ML estimates for materials that may not exist (not simulated directly):

At the ML-r²SCAN level, amorphous Al63As24Y13 oxide (remark: a learned potential made the glass) shows a formation energy of -2.9 eV/atom.

At the ML-RPBE level, the (011) facet of Sr$_3$Cu$_4$As$_4$ (Immm, orthorhombic) shows an adsorption energy of Cl by RPBE of -1.7 eV.